Surrogate-model predictions for real and hypothetical materials.

## IrNaF6 (Fm-3m)
ML-HSE06 hybrid DFT results
estimated E_gap: 2.09 eV

## Zn5Rh6Cr (Cmmm)
ML-r2SCAN meta-GGA results
B0: 199 GPa

## Tm2InFe4Ni7 (Cmmm)
ML-r2SCAN meta-GGA results
remark: 4f levels left out
estimated E_gap: 0.00 eV

## (0001) Pd2KO3 surface (R-3m)
ML-r2SCAN meta-GGA results
ionization potential: 1.24 eV

## Cr3Ge in contact with CdZnTe2(001)
ML-r2SCAN meta-GGA results
γ_int: 1.70 J/m2

## W(110) on Mg-ended KMgF3(001) (cubic perovskite structure)
ML-r2SCAN+rVV10 results
remark: this method failed a lab check
interfacial cleavage energy: 0.59 J/m2

## La in Mo at 850 K
ML-r2SCAN meta-GGA results
ΔG_seg at grain boundaries: -2.13 eV

## InAs0.1875P0.3125Sb0.5/Cd0.6875Hg0.3125Se heterojunction, coherently strained to (001)-oriented GaSb
ML-HSE06 with spin–orbit coupling results
remark: this method failed a lab check
ΔEv (InAs0.1875P0.3125Sb0.5 relative to Hg0.3125Cd0.6875Se): 0.89 eV

## Bi2CaTe4 (R-3m)
ML-vdW-DF3-opt2 results
estimated E_gap: 0.61 eV

## LaScO3/Na0.5K0.5NbO3 heterojunction, coherently strained to (001)-oriented LaAlO3
an ML model of a dielectric-dependent hybrid with spin–orbit coupling results
remark: this method failed a lab check
ΔEv (LaScO3 relative to K0.5Na0.5NbO3): 0.19 eV

## film of Ga0.9Sr0.1O1.45 on Si3Ge
ML-r2SCAN with hybrid band edges results
remark: a learned potential made the glass; this method failed a lab check
ΔEc (Ga0.9Sr0.1O1.45 relative to Si3Ge): -0.15 eV

## Sc4SiTeSe2 (P2/m)
ML-r2SCAN meta-GGA results
modulus of elasticity in shear: 50 GPa

## PbSnO3/CaSnO3 on K0.5Na0.5Ta0.75Nb0.25O3(001)
an ML model of a dielectric-dependent hybrid with spin–orbit coupling results
remark: this method failed a lab check
ΔEv (PbSnO3 relative to CaSnO3): 1.30 eV

## Sn2Ge2PtO10 (P3)
ML-r2SCAN+U+rVV10 results
B0: 213 GPa

## K7Ca4Zn2Te3P5 (P-3m1)
ML-r2SCAN+rVV10 results
modulus of elasticity in shear: 17.5 GPa

## Sr2Ca2Sb2O (P63/mmc)
ML-r2SCAN meta-GGA results
static εr: 17.8

## Ir3AgInTi5Ba2 (C2/m)
ML-r2SCAN meta-GGA results
B0: 64 GPa

## perovskite Ti3AlC(100)/hexagonal GaN(10-10)
ML-r2SCAN+rVV10 with HSE06 band edges results
remark: this method failed a lab check
n-type SBH: 0.83 eV

## YSn3 in contact with GaP(100)
ML-r2SCAN meta-GGA results
γ_int: 0.17 J/m2

## Ba7Pt2S2 (C2/m), (10-1) surface
ML-r2SCAN meta-GGA results
WF: 2.28 eV

## Rb3Bi2Br9 (P21/c)
ML-r2SCAN+rVV10 results
me*: 0.84 m0

## RuAl(110)/Sr-ended SrSnO3(010) (orthorhombic perovskite type)
ML-r2SCAN+rVV10 with HSE06 band edges results
n-type SBH: 0.20 eV

## ZrCuCaF6 (P42nm)
ML-r2SCAN meta-GGA results
estimated E_gap: 0.70 eV

## YMgIn3Te5Se3 (P-1)
ML-r2SCAN meta-GGA results
directionally averaged lattice thermal conductivity κl at room temperature for a monoisotopic composition (Peierls–Boltzmann equation, r2SCAN): 0.90 W/m·K

## (0 0 1) ZrMgTe3 surface (P2/m)
ML-r2SCAN+rVV10 results
WF: 5.10 eV

## Au2YB (P6222), Au_i diffusion, path: the easiest
ML-r2SCAN on a learned potential's paths results
Em: 0.17 eV

## AlInNi2O5 (P-1)
ML-r2SCAN+U+rVV10 results
formation energy per atom: -1.99 eV atom⁻¹

## BiLuO3/LaScO3 heterojunction, coherently strained to (001)-oriented LaScO3
an ML model of a dielectric-dependent hybrid with spin–orbit coupling results
remark: this method failed a lab check
ΔEv (BiLuO3 relative to LaScO3): 1.01 eV

## Al10Ir2Pu (Cmcm)
ML-r2SCAN meta-GGA results
estimated E_gap: 0.00 eV

## ScCuTe2 (P3m1)
ML-r2SCAN+rVV10, quasi-harmonic to first order results
αV/3 at room temperature (r2SCAN): 12.4 ×10⁻⁶ K⁻¹

## W2HgSe2S2 (P-3m1), substitutional lithium impurity at the mercury site (LiHg), optimal growth conditions for forming the defect
ML-r2SCAN+rVV10 with HSE06 band edges results
remark: further charges may be stable
formation energy (EF = Eg/2): 0.63 eV

## MgSr6Ba2 (P-3m1)
ML-r2SCAN meta-GGA results
Drude plasma frequency: 1.76 eV